# Neural-network predictions for materials that may not exist (not calculations)

formula & symmetry & system & method & remark & defect formation energy E^f for a mid-gap Fermi level [eV] \\
\hline
WS2 & P63/mmc, no. 194 & sulfur on the tungsten site, under the most favorable growth conditions for the defect & ML-r2SCAN+rVV10 with HSE06 band edges & further charges may be stable & 3.53 \\